Estimated by a model fitted to DFT

compound  symmetry  system  method  remark  result
α-Al2O3  R-3c  Sr–Li defect pair (Sr_Al–Li_i)  surrogate HSE06  shallow levels aren't counted  transition level above valence band (+1/0) 0.89 eV
zinc-blende GaSb  -  diffusion of interstitial S, neutral  ML-r2SCAN  -  migration barrier 0.83 eV
cuprite Cu2O  -  diffusion of interstitial Fe, neutral  estimated r2SCAN  -  migration barrier 0.53 eV
β-N4Si3  -  migration of the Se_N–V_N pair, +2 charge state  ML-estimated r2SCAN  -  migration barrier 5.05 eV
alpha-GaN  -  Cu–P defect pair (Cu_Ga–P_N)  ML-HSE06  shallow levels aren't counted  transition level above valence band (0/-1) 1.23 eV
zircon-type O4SiZr  -  Lu–H defect pair (Lu_Si–H_i)  ML-estimated HSE06  shallow levels aren't counted  transition level above valence band (+2/+1) 0.29 eV
zinc-blende AsGa  F-43m  B–Be defect pair (B_Ga–Be_Ga)  ML-predicted HSE06  -  binding energy (positive if they attract) (Fermi level at mid-gap) -0.07 eV
Sc2O3  Ia-3  Mn migration by the interstitial mechanism, bixbyite, charge 0  estimated r2SCAN  -  migration barrier 0.81 eV